Estimates for ideal, clean interfaces

Within surrogate r²SCAN+rVV10, Pm-3m Ti3AlC(100) on Pm-3m PrHg(100) is found to have a work of separation of 2.4 J/m². Within surrogate r²SCAN+rVV10, the orthorhombic Y₃Ge₅(010)/trigonal Ge₂Sb₂Te₅(0001) interface (remark: this method failed a lab check: work of separation) is found to have a work of separation of 0.7 J/m². Within surrogate r²SCAN+rVV10, the tetragonal BaS₃(101)/orthorhombic Ag₃AsS₄(010) interface is found to have a work of separation of 0.6 J/m². P63/mmc Nb4AlC3(0001) on R-3m BaTiF6(11-20) was studied in surrogate r²SCAN+rVV10 (remark: this method failed a lab check: work of separation), where its work of separation equals 0.6 J/m². Within surrogate r²SCAN+rVV10, the fcc Pd(100)/tetragonal Zr₃Te(100) interface is found to have a work of separation of 4.1 J/m². Within surrogate r²SCAN+rVV10, Pm-3m SrTl(110) on Pm-3m CoGa(110) is found to have a work of separation of 2 J/m². Within surrogate r²SCAN+rVV10, the B2 HoRh(110)/orthorhombic BaSiO₃(001) interface (remark: this method failed a lab check: work of separation) is found to have a work of separation of 1.3 J/m². the body-centered tetragonal In(110)/cubic YZn(111) interface was studied in surrogate r²SCAN+rVV10, where its work of separation equals 2.2 J/m². Pm-3m ThTe(110) on I4/mmm Th2N2Te(103) was studied in surrogate r²SCAN+rVV10 (remark: this method failed a lab check: work of separation), where its work of separation equals 1.1 J/m². Pm-3m YbPd(111) on P63/mmc Na3Sb(0001) was studied in surrogate r²SCAN+rVV10 (remark: this method failed a lab check: work of separation), where its work of separation equals 1.4 J/m². Within surrogate r²SCAN+rVV10, the trigonal Te(10-10)/cubic BaS(100) interface is found to have a work of separation of 0.4 J/m². Within surrogate r²SCAN+rVV10, P21/c Sr2B2O5(001) on Pnma BaCu2S2(100) is found to have a work of separation of 1.2 J/m². the cubic VH₂(110)/tetragonal Pb₂ZrTiO₆(100) [perovskite (110)] interface was studied in surrogate r²SCAN+rVV10 (remark: this method failed a lab check: work of separation), where its work of separation equals 1.7 J/m². the rhombohedral Zr₃O(10-11)/Ruddlesden-Popper Ca₃Ti₂O₇(100) interface was studied in surrogate r²SCAN+rVV10 (remark: this method failed a lab check: work of separation), where its work of separation equals 1.6 J/m². Within surrogate r²SCAN+rVV10, the monoclinic Ni₃Sn₄(100)/rhombohedral NiS(10-11) interface is found to have a work of separation of 2.4 J/m². the cubic Rb₂TeCl₆(100)/tetragonal KAlF₄(001) interface was studied in surrogate r²SCAN+rVV10, where its work of separation equals 0.1 J/m².